Estimates for ideal, clean interfaces

Crystal & Theory & Work of separation [J/m²] \\
\hline
BiFeO$_3$ (11-20) (R3c)/CsCl (110) (Pm-3m) interface & ML-predicted r²SCAN+rVV10 & 0.6 \\